Surrogate-model predictions

Calculations on Nb2GaC(0001) (P6_3/mmc) on top of LaN(100) (Fm-3m) with ML-r2SCAN+rVV10 (remark: this method failed a lab check: work of separation) yield a work of separation of 2.4 J/m². With ML-r2SCAN+rVV10, we obtain for P-4m2 InGaSb2(100) [zincblende (110)] on C2/m Zn2V2O7(021) a work of separation of 0.8 J/m². With ML-r2SCAN+rVV10, we obtain for HfO2(10-1) (P2_1/c) on top of Sr3SiO5(100) (P4/ncc) a work of separation of 2 J/m². Calculations on Nb2Se3(10-1) (P2_1/m) on top of TaP(101) (I4_1md) with ML-r2SCAN+rVV10 yield a work of separation of 0.8 J/m². Calculations on Fm-3m PaN(100) on Fddd TiSi2(010) with ML-r2SCAN+rVV10 yield a work of separation of 1.9 J/m². Calculations on Sr2TiO4(110) (I4/mmm) on top of Sr2ZnN2(110) (I4/mmm) with ML-r2SCAN+rVV10 yield a work of separation of 1.4 J/m². Calculations on TaAs(001) (I4_1md) on top of V(110) (Im-3m) with ML-r2SCAN+rVV10 yield a work of separation of 5 J/m². With ML-r2SCAN+rVV10, we obtain for Pmmn Cu3Sn(100) on Pm-3m TmIn3(111) a work of separation of 1.9 J/m². With ML-r2SCAN+rVV10, we obtain for Cu3Al(001) (Pmmn) on top of Tb(0001) (P6_3/mmc) a work of separation of 3 J/m². With ML-r2SCAN+rVV10, we obtain for Os(0001) (P6_3/mmc) on top of Cs2TeCl6(110) (Fm-3m) (remark: this method failed a lab check: work of separation) a work of separation of 0.5 J/m². With ML-r2SCAN+rVV10, we obtain for SiO2(101) (P4_32_12) on top of CuInS2(110) (I-42d) a work of separation of 1.5 J/m². Calculations on P63/mmc Pt2Si3(0001) on R-3m MoB2(10-11) with ML-r2SCAN+rVV10 yield a work of separation of 3.7 J/m². Calculations on HfSi2(111) covered by Rh(001) with ML-r2SCAN+rVV10 (remark: this method has passed no lab check, and failed one on pairs that react) yield a work of separation of 5.1 J/m². Calculations on ScPt3(110) (Pm-3m) on top of Ga2O3(100) (C2/m) with ML-r2SCAN+rVV10 (remark: this method failed a lab check: work of separation) yield a work of separation of 1.4 J/m². Calculations on P42/mnm MgF2(110) on F-43m LiZnN(110) with ML-r2SCAN+rVV10 yield a work of separation of 0.6 J/m². Calculations on Pb(110) (Fm-3m) on top of TlAlF4(001) (P4/mmm) with ML-r2SCAN+rVV10 (remark: this method failed a lab check: work of separation) yield a work of separation of 0.3 J/m². Calculations on Fm-3m SrSe(100) on I4/mmm K2UO4(001) with ML-r2SCAN+rVV10 yield a work of separation of 0.7 J/m². Calculations on RbHoO2(10-14) (R-3m) on top of TiO2(101) (I4_1/amd) with ML-r2SCAN+rVV10 yield a work of separation of 1 J/m². With ML-r2SCAN+rVV10, we obtain for Pnma PdGe(111) on P-3m1 Ta2C(0001) a work of separation of 4.1 J/m². Calculations on Bi4Si3O12(110) (I-43d) on top of InAs(110) (F-43m) with ML-r2SCAN+rVV10 yield a work of separation of 0.5 J/m². Calculations on Co(111) (Fm-3m) on top of InAs(111)A (F-43m) with ML-r2SCAN+rVV10 (remark: this method failed a lab check: work of separation) yield a work of separation of 2.3 J/m². With ML-r2SCAN+rVV10, we obtain for ScGe2(010) (Cmcm) on top of NaNO3(11-20) (R-3c) (remark: this method failed a lab check: work of separation) a work of separation of 1.2 J/m². Calculations on NbP(001) (I4_1md) on top of ZrSe2(0001) (P-3m1) with ML-r2SCAN+rVV10 (remark: this method failed a lab check: work of separation) yield a work of separation of 2.1 J/m². With ML-r2SCAN+rVV10, we obtain for I4/mmm TiH2(112) on Fm-3m TiN(100) a work of separation of 2.7 J/m².